Surrogate-model predictions

Si-I, Sn replacing a Si atom beside Pd substituting for Si | surrogate HSE06 (remark: shallow levels aren't counted) | +2/+1 thermodynamic level (from VBM) 0.05 eV
baddeleyite-type HfO2, vacancy of O next to interstitial Co | ML-estimated HSE06 (remark: shallow levels aren't counted) | ε(+4/+3) above the valence band maximum 2 eV
4H-SiC [P63mc], B_Si-Ga_C complex | ML-predicted HSE06 (remark: shallow levels aren't counted) | ε(+1/0) − E_V 0.71 eV
zinc-blende GaP [F-43m], Se on P's site next to interstitial Fe | ML-HSE06 (remark: shallow levels aren't counted) | +2/+1 thermodynamic level (from VBM) 0.64 eV
monoclinic ZrO2 [P21/c], In_Zr substitution paired with Zn on the Zr site | ML-estimated HSE06 (remark: shallow levels aren't counted) | 0/-1 charge-state transition energy above the VBM 0.94 eV
α-quartz SiO2, B at a site normally held by Si next to one Te atom in place of a host O atom | surrogate HSE06 (remark: shallow levels aren't counted) | energy of the +1/0 transition above the valence band top 2.67 eV
bulk 2H-WSe2, substitutional Re on the W sublattice beside C on the Se site | ML-predicted HSE06 (remark: shallow levels aren't counted) | energy of the 0/-1 transition above the valence band top 0.78 eV
wurtzite ZnO, F substituting for O paired with an extra, interstitial Cu atom | estimated HSE06 (remark: shallow levels aren't counted) | +3/+2 thermodynamic level (from VBM) 0.36 eV
β-Ga2O3, nearest-neighbor pair of Sn substituting for Ga and a Mo atom occupying a Ga site | surrogate HSE06 (remark: shallow levels aren't counted) | E(+4/+3) − E_VBM 1.01 eV
zinc-blende InP, nearest-neighbor pair of a Zn atom occupying an In site and As at an In site | surrogate HSE06 (remark: shallow levels aren't counted) | +1/0 ionization level above the VBM 0.89 eV
wurtzite AlN, As on the N site next to an Al interstitial | ML-predicted HSE06 (remark: shallow levels aren't counted) | +3/+1 thermodynamic level (from VBM) 3.49 eV
theta-Al2O3 [C2/m], complex of substitutional La on the Al sublattice and Mg at an Al site | ML-predicted HSE06 (remark: shallow levels aren't counted) | location of ε(+2/+1) above the valence band edge 0.02 eV